Estimates from a network trained on simulations.

| formula | space group | system | functional | remark | result |
|---|---|---|---|---|---|
| tetragonal U2Ir(101) | I4/mcm, no. 140 | - | ML-DFT-r2SCAN | - | vacuum work function 3.24 eV |
| tetragonal LaCu2GaAl | I-4m2, no. 119 | - | ML-DFT-r2SCAN | - | bare plasma frequency ωpl 5.20 eV |
| rhombohedral PbSn15S32(0001) | R-3m, no. 166 | from the bulk band edges | ML-r2SCAN+rVV10 | - | valence band maximum below the vacuum level 6.84 eV |
| single-layer α-In2Se3 (octahedral In down)/Co(0001) interface | - | - | ML-r2SCAN+rVV10 | - | unrelaxed work of adhesion 2.21 J m-2 |
| orthorhombic IrGe | Pnma, no. 62 | - | ML-DFT-HSE06 | - | predicted electronic band gap 0.00 eV |
| α-Cr2O3(01-12)/cubic InP(110) interface | - | - | ML-r2SCAN+rVV10 | this method failed a lab check | interfacial work of separation 0.75 J m-2 |
| single-layer WS2/amorphous Nb0.8Mg0.2O2.2 interface | - | - | ML-r2SCAN with hybrid band edges | a learned potential made the glass; this method failed a lab check | electron barrier height 0.29 eV |
| tetragonal Ga2AsP(112) [zincblende (110)]/tetragonal CuGaSe2(110) heterointerface | - | - | ML-r2SCAN+rVV10 with HSE06 band edges | - | band offset VBM(film) − VBM(substrate) 0.15 eV |
| a-Ga16Si41As43 (at.%) | - | - | ML-DFT-HSE06 | a learned potential made the glass | predicted band gap (tail states excluded) 2.05 eV |
| monoclinic CsKSb2S4 | C2, no. 5 | - | ML-DFT-HSE06 | - | predicted electronic band gap 2.44 eV |
| a-Al15Ge14Se71 (at.%) | - | - | an ML model of a learned potential | - | mass density 3.90 g/cm3 |
| Sc3InNi11As6 | Pm | - | ML-DFT-HSE06 | - | predicted electronic band gap 0.00 eV |
| HfF4 | I4/mmm | (213) surface | ML-r2SCAN+rVV10 | - | valence band maximum below the vacuum level 10.17 eV |
| monoclinic Ca2AlGeP | P21/m, no. 11 | aluminum-site magnesium | ML-DFT-HSE06 | further charges may be stable | transition level ε(0/1-) measured from the VBM 0.00 eV |
| Sc3Zr3Al2 | Pmmm | (110) surface | ML-DFT-PBEsol | - | specific surface energy 1.70 J m-2 |
| rhombohedral scandium chromite | R3m, no. 160 | temperature: 300 | ML-DFT-r2SCAN | - | isotopically pure average lattice thermal conductivity at 300 K (r2SCAN, BTE) 25.1 W/m-K |
| Zn2Sn2Sb3P | C2 | (111) surface | ML-r2SCAN+rVV10 | - | specific surface energy 0.69 J m-2 |
| CBrF3 | Cmc21 | - | ML-r2SCAN+rVV10 | - | effective mass (holes) 6.8 m0 |
| monoclinic CuLiCoF6 | C2/c, no. 15 | - | ML-r2SCAN+U and HSE06 | - | electronic part of the relative permittivity (εel) 2.50 |
| monoclinic K3Na3PF11 | C2/c, no. 15 | - | ML-DFT-r2SCAN | - | effective mass (holes) 23.5 m0 |
| tetragonal Cs2RbYBr5F(112) | I4mm, no. 107 | - | ML-DFT-r2SCAN | - | specific surface energy 0.15 J m-2 |
| amorphous Al33H45N18C4 at 1.886 g/cm³ | - | - | ML-DFT-r2SCAN | a learned potential made the glass | total dielectric constant (electronic + ionic) 6.18 |
| monoclinic nickel dinitrate(10-1) | P21/c, no. 14 | - | ML-r2SCAN+U | - | valence band maximum below the vacuum level 7.78 eV |
| Hf8Ga4Bi3Au | P-3m1 | (10-11) surface | ML-DFT-PBEsol | - | specific surface energy 1.33 J m-2 |
| orthorhombic Cs3KAu2O | Immm, no. 71 | - | ML-DFT-r2SCAN | without LO-TO splitting | ω_max(Γ) 329 1/cm |
| triclinic C20H28NiI6 | P-1, no. 2 | - | ML-r2SCAN+rVV10 | - | heat of formation -0.10 eV atom⁻¹ |
| orthorhombic AlInN2(100) [wurtzite (11-20)]/hexagonal AlN(10-10) heterointerface | - | - | ML-r2SCAN+rVV10 with HSE06 band edges | - | band offset VBM(film) − VBM(substrate) 0.82 eV |
| K2Na3LiMn3As6O18 | P21 | - | ML-r2SCAN+U | - | bulk elastic modulus 44.3 GPa |
| monoclinic Ni17O24 | P2/m, no. 10 | - | ML-r2SCAN, with HSE06's ε∞ | - | ε(0) 10.9 |
| perovskite YCrO3(100)/fcc Cu(111) interface, fit 2 | - | - | ML-r2SCAN+rVV10 | this method failed a lab check | interfacial work of separation 1.63 J m-2 |
| Sr2BP2F | Pnma | Be on B's site | ML-r2SCAN with HSE06 band edges | further charges may be stable | transition level ε(0/1-) measured from the VBM 0.42 eV |
| BaCuSn3 | I4mm | - | ML-r2SCAN+rVV10, quasi-harmonic to first order | - | mean linear thermal expansion coefficient at 300 K from r2SCAN 16.3 ppm/°C |